Values estimated by a neural network (not calculations)

When AuAlTaO$_4$ in R3c, rhombohedral is calculated with ML-r2SCAN meta-GGA (remark: without LO-TO splitting), the highest phonon wavenumber at q = 0 (without LO–TO splitting) is 862 cm-1.